Surrogate-model predictions

According to ML-HSE06, a complex of nitrogen in place of one oxygen atom and a fluorine atom at an interstitial site in beta-Ga2O3 has a binding energy of the complex formed via N_O(+2) + F_i(0) → N_O–F_i(+2) of 1.63 eV.
At the ML-predicted HSE06 level, the nearest-neighbour configuration of interstitial Cu and Sn on the In sublattice in bixbyite In2O3 shows a fixed-charge binding energy for Sn_In(+1) + Cu_i(+2) → Sn_In–Cu_i(+3) of -0.75 eV.
According to ML-estimated HSE06, Cu at an interstitial site as a nearest neighbour of a single In atom replacing Al in α-Al2O3 in R-3c has a charge-conserving binding energy for In_Al(0) + Cu_i(+3) → In_Al–Cu_i(+3) of 0.09 eV.
At the ML-HSE06 level, a complex of a C atom occupying a Si site and a Pt_C substitution in 4H-SiC shows an association energy for C_Si(0) + Pt_C(-1) → C_Si–Pt_C(-1) of 2.23 eV.
According to estimated HSE, a pair made of interstitial vanadium and the O self-interstitial in monoclinic HfO₂ has a binding energy of the complex (> 0 is attractive) for neutral pair from neutral constituents of 3.85 eV.
According to surrogate HSE06, the nearest-neighbour configuration of interstitial Li and substitutional Na on the Si site in alpha-quartz SiO2 in P3221 has a binding energy (positive if they attract) (Na_Si(+1) + Li_i(+1) → Na_Si–Li_i(+2)) of 0.11 eV.